Machine-learning estimates, not calculations

* 4H-SiC, nearest-neighbour pair of substitutional S on the C site and the Co interstitial: surrogate HSE06 (remark: shallow levels aren't counted) ε(+1/0) above the valence band maximum 2.84 eV
* rock-salt MgO, nearest-neighbor pair of interstitial nickel and a strontium atom occupying a magnesium site: estimated HSE06 (remark: shallow levels aren't counted) charge transition level (+3/+2) below the conduction band minimum 6.13 eV
* monoclinic HfO2, nearest-neighbour pair of one Lu atom in place of a host Hf atom and the Fe-on-Hf substitution: surrogate HSE06 (remark: shallow levels aren't counted) ε(-2/-3) − E_V 3.66 eV
* β-Ga2O3 (space group C2/m), nearest-neighbour configuration of a single Mo atom replacing Ga and the Ti-on-Ga substitution: ML-predicted HSE06 fixed-charge binding energy for Mo_Ga(+1) + Ti_Ga(+1) → Mo_Ga–Ti_Ga(+2) -0.32 eV
* wurtzite GaN (space group P63mc), complex of Cu substituting for Ga and a Co_i interstitial: ML-estimated HSE06 neutral binding energy 4.73 eV
* germanium, F_i in charge state +1: surrogate r2SCAN migration barrier 1.15 eV
* wurtzite ZnO (space group P63mc), substitutional Ge on the Zn site with In on the Zn sublattice as its nearest neighbour: ML-estimated HSE06 binding energy for all-neutral constituents 0.07 eV
* cubic diamond (C), interstitial Cu next to interstitial N: ML-HSE06 binding energy (positive if they attract) (Cu_i(0) + N_i(-1) → Cu_i–N_i(-1)) 2.15 eV
* HfZrO4 (space group Pc), nearest-neighbour pair of the Zn-on-Zr substitution and Sb occupying one Hf site, an ordered alloy: ML-estimated HSE06 binding energy of the pair in charge state -1 0.58 eV
* rutile (TiO2), one Na atom in an interstitial position in the first coordination shell of an interstitial Cl atom: ML-estimated HSE06 E_B (neutral) 0.77 eV
* rutile SnO2 (space group P42/mnm), single Hf atom replacing Sn and Fe at an interstitial site side by side: ML-predicted HSE06 (remark: shallow levels aren't counted) location of ε(+3/+2) above the valence band edge 0.8 eV
* hafnon, HfSiO4, Zr occupying one Si site adjacent to Sn on the Si sublattice: ML-estimated HSE06 (remark: shallow levels aren't counted) ε(+2/+1) − E_V 0 eV